Estimated by a model fitted to DFT

With surrogate r2SCAN+rVV10, we obtain for P-3m1 Ta2C(0001) on Fm-3m Cs2GeF6(111) (remark: this method failed a lab check: work of separation) a work of separation of 0.53 J/m².
With surrogate r2SCAN+rVV10, we obtain for TiO(20-1) on top of HoRh(110) a work of separation of 2.54 J/m².
Calculations on I4/mcm Cr5B3(112) on P42/mnm RuO2(110) with surrogate r2SCAN+rVV10 yield a work of separation of 4.33 J/m².
Calculations on SrRuO3(010) on top of AuI(001) with surrogate r2SCAN+rVV10 (remark: this method failed a lab check: work of separation) yield a work of separation of 0.62 J/m².
Calculations on Tb(0001) on top of LaRu2(111) with surrogate r2SCAN+rVV10 yield a work of separation of 2.99 J/m².
Calculations on Ti2AlN(0001) on top of Sb2Te(0001) with surrogate r2SCAN+rVV10 yield a work of separation of 2.19 J/m².
With surrogate r2SCAN+rVV10, we obtain for Co2MnGe(110) on top of Si3Ge(112) [diamond structure (110)] (remark: this method failed a lab check: work of separation) a work of separation of 3.27 J/m².
With surrogate r2SCAN+rVV10, we obtain for P21/c La2Si2O7(011) on P4/nmm SmSF(001) a work of separation of 0.6 J/m².
Calculations on Zr2Ni(101) on top of Dy(0001) with surrogate r2SCAN+rVV10 yield a work of separation of 2.79 J/m².
Calculations on TiSi-terminated Ti5Si3(10−11) covered by Cu3Au(111) with surrogate r2SCAN+rVV10 (remark: this method has passed no lab check, and failed one on pairs that react) yield a work of separation of 3.15 J/m².
Calculations on Pm-3m VIr3(110) on Cmcm YGe(001) with surrogate r2SCAN+rVV10 yield a work of separation of 3.78 J/m².
With surrogate r2SCAN+rVV10, we obtain for Ti3Se4(11-20) on top of PtSi(101) a work of separation of 1 J/m².
Calculations on hexagonal Co(0001) on top of LuNiSb(110) with surrogate r2SCAN+rVV10 (remark: this method failed a lab check: work of separation) yield a work of separation of 2.89 J/m².
With surrogate r2SCAN+rVV10, we obtain for LaOBr(001) on top of rhombohedral GeTe(11-20) a work of separation of 0.29 J/m².
With surrogate r2SCAN+rVV10, we obtain for AcH2(110) on top of VNi3(001) a work of separation of 1.9 J/m².
With surrogate r2SCAN+rVV10, we obtain for ZrN(100) on top of NbSb2(20-1) a work of separation of 1.57 J/m².
Calculations on I4/m Nb5Se4(110) on P4/mmm TaRu(110) with surrogate r2SCAN+rVV10 yield a work of separation of 2.41 J/m².
With surrogate r2SCAN+rVV10, we obtain for CuAu(101) on top of PdTe2(0001) a work of separation of 1.32 J/m².
Calculations on Pm-3m Ti3InN(100) on Cmcm CrB(111) with surrogate r2SCAN+rVV10 yield a work of separation of 4.01 J/m².
With surrogate r2SCAN+rVV10, we obtain for Cmc21 SrBi2Ta2O9(100) on I4/mmm SnF4(001) a work of separation of 0.36 J/m².
Calculations on LaMg3(111) on top of TaAs2(10-1) with surrogate r2SCAN+rVV10 yield a work of separation of 2.54 J/m².
Calculations on CuTe(001) on top of ZrPtGe(100) with surrogate r2SCAN+rVV10 yield a work of separation of 2.25 J/m².
With surrogate r2SCAN+rVV10, we obtain for GaP(100) on top of Si(100) a work of separation of 2.36 J/m².
With surrogate r2SCAN+rVV10, we obtain for Pbcn V2C(010) on Pm-3n Nb3Au(110) a work of separation of 5.06 J/m².